Be2AlSbTe2 [Cmc21], at 300 K by ML-r2SCAN+rVV10 → kL (no isotope scattering) 35 W m-1 K-1
amorphous Co–Mo–Ge (71 at.% Co, 9 at.% Mo and 20 at.% Ge) by ML-DFT (r2SCAN) (remark: a learned potential made the glass; the modulus is about 15% above a fully relaxed glass's) → Young's modulus 146 GPa
SnMnY2O6 [#146], point defect Vac_O by ML-r2SCAN with HSE06 band edges (remark: further charges may be stable) → (0/-1) acceptor level above the valence band 3.5 eV
RuRhO4 [#109] by ML-DFT (r2SCAN) → elastic shear modulus 100 GPa
junction between In0.1875Al0.8125As and AlAs0.5625P0.4375, (001) orientation, at the in-plane lattice constant of Si by ML-HSE06 with spin–orbit coupling (remark: this method failed a lab check) → conduction band offset of AlAs0.5625P0.4375 with respect to In0.1875Al0.8125As -0.1 eV
LaGa2Si4Ir4Pt [#65] by ML-DFT (r2SCAN) → heat of formation -0.8 eV/atom
Ga2Zn2KSiP5 [#40] by ML-r2SCAN+rVV10 → elastic shear modulus 39 GPa
junction between InAs and GaAs0.9375Sb0.0625, (001) orientation, at the in-plane lattice constant of InP by ML-HSE06 with spin–orbit coupling (remark: this method failed a lab check) → conduction band offset of GaAs0.9375Sb0.0625 with respect to InAs 0.3 eV
Al4Ge2SeS [#82], one germanium and one sulfur atom with their lattice sites swapped, charge: 0 by ML-DFT (r2SCAN) → ΔE for site exchange of a nearby atom pair 0.5 eV
Fm-3m Au(110) on I4/mcm AgAuF4(110) by ML-r2SCAN+rVV10 (remark: this method failed a lab check) → work of interfacial separation 0.9 J m-2
Nb3Ca2Ge4 [#14] by ML-DFT (r2SCAN) → elastic shear modulus 71 GPa
Ga8K3Y3 [#71], neutral point defect Vac_Ga, Ga-rich by ML-DFT (r2SCAN) → defect formation energy 1.4 eV
V3Cu2SiPd6Pt15 (210) [#139] by an ML model of the study of adsorption in HSE06+D4 (starting from r2SCAN's structures) → ΔE_ads(OH) at the HSE06-D4 level -1.0 eV
amorphous Ga–Ge–Si–Se (3 at.% Ga, 9 at.% Ge, 7 at.% Si and 81 at.% Se) by ML-hybrid DFT (HSE06) (remark: a learned potential made the glass) → estimated bandgap energy with band tails omitted 2.3 eV
MnGa14AlO24 [Fdd2] by ML-DFT (r2SCAN) → electron effective mass 7 m_e
Ar(111)/tetragonal BaTiO3(100) heterojunction by ML-r2SCAN+rVV10 with HSE06 band edges → valence band offset of Ar with respect to BaTiO3 -4.2 eV
Pt contact to O-terminated diamond(111) by ML-DFT (r2SCAN) → specific interfacial energy -0.2 J m-2
Ba4Sb2S [#122] by ML-r2SCAN+rVV10 → effective hole mass 0.7 m_e
a-SiO2/a-HfO2 (oxide layer: 50% U + 50% Zr) by ML-DFT (r2SCAN) (remark: a learned potential made the glass; this method failed a lab check; the HfO2 is largely crystalline) → ΔVt -0.17 V
W3Pt2Os2Co2Ti3 (02-21) [#160] by ML-DFT (r2SCAN) → WF 4.4 eV
SnPdMnZn [#216] by ML-DFT (r2SCAN) → compression modulus 110 GPa
amorphous Sr75Si17Mo8 oxide by ML-DFT (r2SCAN) (remark: a learned potential made the glass) → form. energy -3.0 eV/atom
ScAs contact to Ge(110) by ML-DFT (r2SCAN) → specific interfacial energy 0.8 J m-2
GeTeSe [#1], absolute temperature 300 K by ML-r2SCAN+rVV10 → kL (no isotope scattering) 1.9 W m-1 K-1